# Estimates from a network trained on simulations for materials that may not exist

Formula & Symmetry & System & Method & Result \\
\hline
Zr3TiIr2Zn2Al & Amm2 & - & ML-DFT-r2SCAN & interband contribution to ε$_{2}$ at 2 eV 25.0 \\
C2H2O4Pb & P212121 & - & ML-r²SCAN+rVV10 and r²SCAN & maximum longitudinal piezoelectric coefficient e$_{33}$* 0.10 C m⁻² \\
Sc$_{7}$TiP$_{3}$N$_{2}$ & No. 10 & - & ML-DFT-PBEsol & density ρ 3.83 g cm⁻³ \\
Gd5AuZn4 & P4/mmm & - & ML-DFT-r2SCAN & interband contribution to ε$_{2}$ at 1 eV 26.6 \\
Ga$_{4}$GeAs$_{2}$Se & No. 121 & at T = 300 K & ML-DFT-r2SCAN & percentage of lattice thermal conductivity from wave-like tunnelling 1.2 \\
Ca$_{3}$CrFeSbP$_{2}$ & No. 164 & - & ML-DFT-r2SCAN & magnitude of the spin polarisation P at the Fermi energy 1.2 % \\
Ba$_{3}$W$_{2}$MoO$_{9}$ & No. 194 & - & ML-r²SCAN+U shifted to the HSE06 gap & predicted absorption onset relative to the band gap 0.287 eV \\
HfPt$_{2}$Au$_{3}$ & No. 26 & - & ML-DFT-r2SCAN & hyperbolic bandwidth 0.000 eV \\
Y2MgNi3Ge4 & P-4m2 & - & ML-DFT-r2SCAN & D(E$_{F}$) 0.378 per eV per atom \\
Nb$_{2}$MoGe$_{2}$ & No. 127 & - & ML-DFT-r2SCAN & 550 nm reflectance 50.4 % \\
NiGe2O5 & P-1 & - & ML-DFT-HSE06 & electronic part of the polarisability (α$_{el}$) 9.5 Å³ per formula unit \\
TiZn2Pt2 & Cmc21 & - & ML-DFT-r2SCAN & 633 nm reflectance 54.4 % \\
Fr$_{2}$MoI$_{6}$ & No. 225 & - & ML-r²SCAN+U+rVV10 & transport spin polarization P$_{t}$ 97 % \\
CaO$_{2}$ & No. 205 & - & ML-r²SCAN + spin-orbit coupling & r2SCAN band gap with spin-orbit coupling 4.29 eV \\
Sc$_{5}$Au$_{4}$Zn & No. 123 & - & ML-DFT-r2SCAN & density ρ 9.4 g cm⁻³ \\
Mg$_{8}$VO$_{9}$ & No. 164 & at T = 300 K & ML-DFT-r2SCAN & median speed of heat-carrying phonons 5.28 km s⁻¹ \\